Ba5Cu2S6 (Pbam), (201) surface by an ML model of the study of adsorption in HSE06 (starting from r²SCAN+rVV10's structures) → adsorption energy of O by HSE06 1.29 eV